Calculated results with some random noise added

{"formula": "wurtzite ZnO", "sg": "P6₃mc", "case": "copper-on-zinc substitution adjacent to a lithium-on-zinc substitution", "xc": "approximate HSE06 hybrid DFT", "remark": "a level of Li_Zn(0) may be missing; Li_Zn probably holds its hole too weakly here", "binding energy for Fermi level at the valence band maximum (positive means attraction) [eV]": 0.13}
{"formula": "HfZrO4", "sg": "Pc", "case": "Y on Hf's site next to Y on Hf's site, an ordered alloy", "xc": "approximate HSE06 hybrid DFT", "remark": "the host may rearrange around Y_Hf–Y_Hf(+2); the host may rearrange around Y_Hf(+1)", "binding energy for (Y_Hf–Y_Hf)•• from Y_Hf• + Y_Hf• (positive means attraction) [eV]": 0.52}
{"formula": "4H-SiC", "case": "fluorine-on-carbon substitution adjacent to fluorine at an interstitial site", "xc": "approximate HSE06 hybrid DFT", "binding energy for (F_C–Fᵢ)•• from F_C••• + Fᵢ′ (positive means attraction) [eV]": 5.1}
{"formula": "HfO₂", "sg": "Pca2₁", "case": "carbon-on-oxygen substitution adjacent to an oxygen vacancy", "xc": "approximate HSE06 hybrid DFT", "binding energy for neutral pair from neutral constituents (positive means attraction) [eV]": 3.37}
{"formula": "beta-Ga₂O₃", "sg": "C2/m", "case": "carbon-on-oxygen substitution adjacent to a silicon-on-gallium substitution", "xc": "approximate HSE06 hybrid DFT", "binding energy for (C_O–Si_Ga)• from C_O× + Si_Ga• (positive means attraction) [eV]": -0.42}
{"formula": "zinc-blende GaP", "sg": "F-43m", "case": "N on P's site next to Te on P's site", "xc": "approximate HSE06 hybrid DFT", "binding energy for neutral pair from neutral constituents (positive means attraction) [eV]": 0.17}
{"formula": "cubic GaAs", "case": "oxygen-on-arsenic substitution adjacent to an oxygen-on-arsenic substitution", "xc": "approximate HSE06 hybrid DFT", "remark": "the host may rearrange around O_As–O_As(0); the host may rearrange around O_As(-1)", "binding energy for (O_As–O_As)× from O_As′ + O_As• (positive means attraction) [eV]": 1.03}
{"formula": "zinc-blende ZnSe", "sg": "F-43m", "case": "zinc vacancy adjacent to hydrogen at an interstitial site", "xc": "approximate HSE06 hybrid DFT", "binding energy for (V_Zn–Hᵢ)′ from V_Zn′′ + Hᵢ• (positive means attraction) [eV]": 1.8}
{"formula": "alpha-quartz SiO₂", "case": "germanium-on-silicon substitution adjacent to a native oxygen interstitial", "xc": "approximate HSE06 hybrid DFT", "binding energy for neutral pair from neutral constituents (positive means attraction) [eV]": 0.78}
{"formula": "diamond cubic Si", "sg": "Fd-3m", "case": "substitutional gold atom adjacent to a substitutional antimony atom", "xc": "approximate HSE06 hybrid DFT", "binding energy for (Au_Si–Sb_Si)• from Au_Si× + Sb_Si• (positive means attraction) [eV]": 0.4}
{"formula": "alpha-Al₂O₃", "case": "hafnium-on-aluminum substitution adjacent to a nitrogen-on-oxygen substitution", "xc": "approximate HSE06 hybrid DFT", "binding energy for (Hf_Al–N_O)′′ from Hf_Al′ + N_O′ (positive means attraction) [eV]": -0.63}
{"formula": "bromellite (BeO)", "case": "fluorine-on-oxygen substitution adjacent to a fluorine-on-oxygen substitution", "xc": "approximate HSE06 hybrid DFT", "binding energy for (F_O–F_O)•• from F_O• + F_O• (positive means attraction) [eV]": -0.71}
{"formula": "wurtzite AlN", "case": "calcium-on-aluminum substitution adjacent to an oxygen-on-nitrogen substitution", "xc": "approximate HSE06 hybrid DFT", "binding energy for Fermi level at the conduction band minimum (positive means attraction) [eV]": 0.33}
{"formula": "hexagonal La2O3", "sg": "P-3m1", "case": "Si on La's site next to a vacancy of O", "xc": "approximate HSE06 hybrid DFT", "binding energy for (Si_La–V_O)•• from Si_La• + V_O• (positive means attraction) [eV]": 0.12}
{"formula": "h-BN", "case": "oxygen-on-nitrogen substitution adjacent to an oxygen-on-nitrogen substitution", "xc": "approximate HSE06 hybrid DFT", "binding energy for Fermi level at the valence band maximum (positive means attraction) [eV]": -1.57}
{"formula": "periclase (MgO)", "case": "gallium-on-magnesium substitution adjacent to a scandium-on-magnesium substitution", "xc": "approximate HSE06 hybrid DFT", "binding energy for Fermi level in the middle of the gap (positive means attraction) [eV]": -0.34}
{"formula": "tetragonal TiSrO₃", "case": "magnesium-on-titanium substitution adjacent to a strontium vacancy", "xc": "approximate HSE06 hybrid DFT", "remark": "sensitive to the host's soft mode; the perfect host can distort, which the reference lacks; the host may rearrange around Mg_Ti–v_Sr(0); the host may rearrange around Mg_Ti(0); the host may rearrange around v_Sr(0)", "binding energy for Fermi level at the host's own trapped hole's level (positive means attraction) [eV]": 0.88}
{"formula": "C", "sg": "Fd-3m", "case": "Ge on C's site next to S on C's site", "xc": "approximate HSE06 hybrid DFT", "binding energy for neutral pair from neutral constituents (positive means attraction) [eV]": -0.65}
{"formula": "diamond-cubic Ge", "sg": "Fd-3m", "case": "N on Ge's site next to interstitial O", "xc": "approximate HSE06 hybrid DFT", "binding energy for Fermi level in the middle of the gap (positive means attraction) [eV]": 0.99}
{"formula": "bixbyite In₂O₃", "case": "carbon-on-oxygen substitution adjacent to a nitrogen-on-oxygen substitution", "xc": "approximate HSE06 hybrid DFT", "remark": "the host may rearrange around C_O(+4)", "binding energy for (C_O–N_O)••• from C_O•••• + N_O′ (positive means attraction) [eV]": 3.25}
{"formula": "wurtzite GaN", "sg": "P63mc", "case": "S on N's site next to S on N's site", "xc": "approximate HSE06 hybrid DFT", "binding energy for Fermi level at the valence band maximum (positive means attraction) [eV]": -0.36}
{"formula": "tungstenite (WS₂)", "sg": "P6₃/mmc", "case": "tungsten divacancy", "xc": "approximate HSE06 hybrid DFT", "binding energy for Fermi level at the valence band maximum (positive means attraction) [eV]": 2.23}
{"formula": "HfSiO4", "sg": "I41/amd", "case": "B on Si's site next to La on Hf's site", "xc": "approximate HSE06 hybrid DFT", "binding energy for neutral pair from neutral constituents (positive means attraction) [eV]": 1.93}
{"formula": "2H-WSe₂", "sg": "P6₃/mmc", "case": "oxygen-on-selenium substitution adjacent to a tungsten vacancy", "xc": "approximate HSE06 hybrid DFT", "binding energy for neutral pair from neutral constituents (positive means attraction) [eV]": -0.14}